Estimates for ideal, clean interfaces

{"formula": "SiTe2(01-11)/GdTaO4(001)", "xc": "surrogate r2SCAN+rVV10", "remark": "this method failed a lab check: work of separation", "work of separation [J/m²]": 0.7}
{"formula": "FeAl3Si2(110)/RbO(011)", "xc": "surrogate r2SCAN+rVV10", "remark": "this method failed a lab check: work of separation", "work of separation [J/m²]": 0.42}
{"formula": "monoclinic BiVO4(010)/B6O(01-12)", "xc": "surrogate r2SCAN+rVV10", "work of separation [J/m²]": 3.24}
{"formula": "hexagonal CdSe(11-20)/CaWO4(001)", "xc": "surrogate r2SCAN+rVV10", "work of separation [J/m²]": 0.54}
{"formula": "hexagonal NbN(10-12)/Mo2C(101)", "xc": "surrogate r2SCAN+rVV10", "work of separation [J/m²]": 4.78}
{"formula": "TaIr3(110)/LaPt2(111)", "xc": "surrogate r2SCAN+rVV10", "work of separation [J/m²]": 4.22}
{"formula": "Mg(0001)/NiB(111)", "xc": "surrogate r2SCAN+rVV10", "work of separation [J/m²]": 2.14}
{"formula": "Pnma FeB(210) on R3m NiS(11-20)", "xc": "surrogate r2SCAN+rVV10", "work of separation [J/m²]": 1.98}
{"formula": "W2B(211)/PbClF(001)", "xc": "surrogate r2SCAN+rVV10", "remark": "this method failed a lab check: work of separation", "work of separation [J/m²]": 0.94}
{"formula": "Gd2BiO2(103)/Mg3Sb2(0001)", "xc": "surrogate r2SCAN+rVV10", "remark": "this method failed a lab check: work of separation", "work of separation [J/m²]": 1.09}
{"formula": "Fm-3m Ni(111) on P21/m MoTe2(001)", "xc": "surrogate r2SCAN+rVV10", "work of separation [J/m²]": 1.55}
{"formula": "Pt3Ge(211)/MnAs(10-10)", "xc": "surrogate r2SCAN+rVV10", "work of separation [J/m²]": 2.3}
{"formula": "MoSi2(110)/TbMg(110)", "xc": "surrogate r2SCAN+rVV10", "work of separation [J/m²]": 2.78}
{"formula": "hexagonal Co(10-10)/Nb4N5(100)", "xc": "surrogate r2SCAN+rVV10", "work of separation [J/m²]": 2.55}
{"formula": "Fm-3m Cu(111) on P21212 Pd7Se4(010)", "xc": "surrogate r2SCAN+rVV10", "work of separation [J/m²]": 2.55}
{"formula": "SrHfO3(001)/Al5C3N(0001)", "xc": "surrogate r2SCAN+rVV10", "work of separation [J/m²]": 1.27}